ML-r²SCAN+rVV10 predicts that bilayer CdC$_{4}$H$_{2}$O$_{4}$(H$_{2}$O)$_{2}$ (remark: this method failed a lab check) has a work of separation of 0.580 J/m².